Surrogate-model predictions

Ga2O3 (gallia) (C2/m, monoclinic), interstitial vanadium diffusion, β-phase, q = +4 | ML-HSE06 | migration barrier: 0.98 eV
4H-SiC, Ni_C bound to a nearest-neighbour C vacancy, q = 0 | estimated HSE06 | migration barrier: 4.47 eV
hafnon, HfSiO4, interstitial Cd atom [+2] | ML-r2SCAN | energy barrier for diffusion (excluding formation): 0.14 eV
garnet Y3Al5O12, 0 state of vacancy-mediated C_O (V_O partner) | ML-predicted r2SCAN | migration barrier: 2.12 eV
ZnS (F-43m), +4 state of Si(i), zinc-blende | estimated HSE06 | activation energy for migration: 2.14 eV
Sc2O3, C substituting O and migrating via a O vacancy, q = -2, bixbyite | ML-estimated r2SCAN | migration barrier: 2.89 eV
cubic BN, Cr on interstitial sites in the +2 charge state | ML-r2SCAN | hopping barrier for long-range diffusion: 2.56 eV
C, Cd_C with a neighbouring V_C [-1], diamond-cubic | ML-estimated r2SCAN | long-range migration barrier: 9.11 eV
CdTe, Sb_Cd bound to a nearest-neighbour Cd vacancy with charge -1, zinc-blende | surrogate r2SCAN | hopping barrier for long-range diffusion: 1.38 eV
InP (F-43m), interstitially diffusing Pt in the +1 charge state, zinc-blende | ML-predicted r2SCAN | activation energy for migration: 0.64 eV
rutile TiO2, Lu(Ti) diffusing via V(Ti) in the -5 charge state | surrogate r2SCAN | migration enthalpy: 2.13 eV
Cu2O (Pn-3m), +3 state of diffusing Sb interstitials, cuprite | ML-estimated r2SCAN | migration barrier: 0.94 eV
Y2O3, interstitial Si atom, q = +2, bixbyite | estimated r2SCAN | hopping barrier for long-range diffusion: 1.72 eV
TiC (Fm-3m), Re_C bound to a nearest-neighbour C vacancy, rock-salt | ML-r2SCAN | migration barrier: 4.46 eV
TiN, B on the Ti site paired with a Ti vacancy, rock-salt | surrogate r2SCAN | kinetic barrier to long-range diffusion: 2.98 eV
GaSb (F-43m), interstitial Br diffusion, zinc-blende, charge -1 | ML-r2SCAN | kinetic barrier to long-range diffusion: 0.98 eV
In2O3 (Ia-3), Ba migration by the interstitial mechanism, bixbyite, charge +2 | ML-estimated r2SCAN | energy barrier for diffusion (excluding formation): 2.05 eV
orthorhombic Si2N2O (Cmc21), interstitial vanadium diffusion, q = +3 | ML-r2SCAN | migration barrier: 0.88 eV
TaN (P-6m2), As_Ta with a neighbouring V_Ta, WC-type | ML-predicted r2SCAN | migration barrier: 3.39 eV
tetragonal ZrO2, interstitial Sc, q = +3 | ML-HSE06 | migration enthalpy: 2.3 eV
GeO2 (P42/mnm), Br_i in charge state -1, rutile | ML-HSE06 | migration enthalpy: 0.39 eV
bulk 2H-WS2, mobile interstitial Ga in the +3 charge state | ML-r2SCAN | kinetic barrier to long-range diffusion: 1.03 eV
HfO2 (P21/c), +1 state of Ni atom at an interstitial site, monoclinic | estimated r2SCAN | energy barrier for diffusion (excluding formation): 2.63 eV
SnO (P4/nmm), Mo(i) in charge state +2, tetragonal | estimated HSE06 | diffusion barrier: 1.13 eV